Estimates for ideal, clean interfaces

1. monoclinic strontium germanate (11-1)/palmierite-type strontium orthovanadate (01-12): ML-predicted r2SCAN+rVV10 work of separation W_sep 0.91 J/m2